Machine-learning estimates, not calculations

Formula; Space group; Case; Method; Result
cubic GaP; -; La_Ga–S_P complex; ML-predicted HSE06; association energy for neutral defects (> 0 is attractive) 0.24 eV
ceria (CeO2); Fm-3m; Te_O–W_Ce complex; ML-estimated HSE06; association energy for (Te_O–W_Ce)^{2+} formed from Te_O^{0} + W_Ce^{2+} (> 0 is attractive) 1.09 eV
wurtzite OZn; P6_3mc; Na_Zn–Co_i complex; surrogate HSE06; association energy for (Na_Zn–Co_i)^{2+} formed from Na_Zn^{-} + Co_i^{3+} (> 0 is attractive) 1.94 eV
N2OSi2; Cmc2_1; Na_Si–Zn_Si complex; ML-predicted HSE06; association energy for (Na_Si–Zn_Si)^{0} formed from Na_Si^{0} + Zn_Si^{0} (> 0 is attractive) 1.74 eV
tetragonal O3SrTi; -; Mn_Sr–Na_Ti complex; ML-estimated HSE06; association energy for (Mn_Sr–Na_Ti)^{3-} formed from Mn_Sr^{0} + Na_Ti^{3-} (> 0 is attractive) 0.2 eV
molybdenite (MoS2); P6_3/mmc; Hf_Mo–V_Mo complex; surrogate HSE06; association energy for neutral defects (> 0 is attractive) 1.09 eV
4H-CSi; -; Bi_C–Sb_Si complex; estimated HSE06; association energy for (Bi_C–Sb_Si)^{0} formed from Bi_C^{-} + Sb_Si^{+} (> 0 is attractive) 0.58 eV
diamond-cubic Ge; Fd-3m; Sb on Ge's site next to interstitial vanadium (V, which isn't a vacancy); ML-HSE06; association energy for neutral defects (> 0 is attractive) 0.28 eV